crystal	method	remark	formation energy E_f [eV/atom]
amorphous B64P23Se13 oxide	ML-r²SCAN+rVV10	a learned potential made the glass	-2.27
melt-quenched amorphous Zr22.3Si11O66.7	ML-r²SCAN+rVV10	a learned potential made the glass	-3.41
melt-quenched amorphous Si27.8Zr6.1O62.8N3.3	ML-r²SCAN+rVV10	a learned potential made the glass	-2.95
melt-quenched amorphous Ta20.1Zr7.6Sc2.7O69.6	ML-r²SCAN+rVV10	a learned potential made the glass	-3.24
a-ZrB (atomic ratio Zr:B = 69:31)	ML-r2SCAN	a learned potential made the glass	-0.22
melt-quenched amorphous HfZrCoN (atomic ratio Hf:Zr:Co:N = 41:29:10:20)	ML-r2SCAN	a learned potential made the glass	-0.67
a-FeCoZr (atomic ratio Fe:Co:Zr = 84:11:5)	ML-r2SCAN	a learned potential made the glass	0.08
amorphous Al81Sc19 oxide	ML-r²SCAN+rVV10	a learned potential made the glass	-3.34
melt-quenched amorphous Si19.1Zn14.5Ti4.6O61.8	ML-r²SCAN+rVV10	a learned potential made the glass	-2.59
amorphous Sr28As12Sb10Te50	ML-r²SCAN+rVV10	a learned potential made the glass	-0.69
melt-quenched amorphous BiTaCH (atomic ratio Bi:Ta:C:H = 36:23:22:19, ρ = 2.468 g/cm³)	ML-r²SCAN+rVV10	a learned potential made the glass	0.05
melt-quenched amorphous In20.2Zn10.9Sn9.3O59.7	ML-r²SCAN+rVV10	a learned potential made the glass	-1.72
amorphous Ta56W23Sc21 oxide	ML-r²SCAN+rVV10	a learned potential made the glass	-2.95
B5Co29Fe47Ta19 metallic glass	ML-r2SCAN	a learned potential made the glass	0.07
melt-quenched amorphous GeAsTe (atomic ratio Ge:As:Te = 41:10:49)	ML-r²SCAN+rVV10	a learned potential made the glass	0.07
amorphous Ge71Ca29 oxynitride with 39% N	ML-r²SCAN+rVV10	a learned potential made the glass	-1.52